Machine-learning estimates, not calculations

{"formula": "yttrium oxide fluoride", "sg": "R-3m", "case": "Br interstitial migration, rhombohedral, q = -1", "xc": "ML-estimated r²SCAN", "migration barrier [eV]": 1.49}
{"formula": "SrTiO3", "sg": "I4/mcm", "case": "Se migration by the vacancy mechanism, tetragonal, on O's site, paired with a vacancy of O, charge +2", "xc": "surrogate r²SCAN", "migration barrier [eV]": 1.88}
{"formula": "titanium(IV) oxide", "sg": "I4_1/amd", "case": "vanadium interstitial migration, anatase, q = +2", "xc": "ML-estimated r²SCAN", "migration barrier [eV]": 1.19}
{"formula": "magnesium monoxide", "case": "Sc interstitial migration, q = +1", "xc": "surrogate r²SCAN", "migration barrier [eV]": 1.17}
{"formula": "HfO2", "sg": "P21/c", "case": "N migration by the interstitial mechanism, monoclinic, charge -3", "xc": "ML-estimated r²SCAN", "migration barrier [eV]": 2.32}
{"formula": "carborundum", "sg": "F-43m", "case": "Ta interstitial migration, 3C, q = +2", "xc": "surrogate r²SCAN", "migration barrier [eV]": 1.9}
{"formula": "ZnS", "sg": "F-43m", "case": "Ti migration by the interstitial mechanism, zinc-blende, charge +2", "xc": "estimated HSE", "migration barrier [eV]": 1.28}
{"formula": "gallia", "sg": "C2/m", "case": "N interstitial migration, β-phase, q = -1", "xc": "ML-estimated r²SCAN", "migration barrier [eV]": 1.4}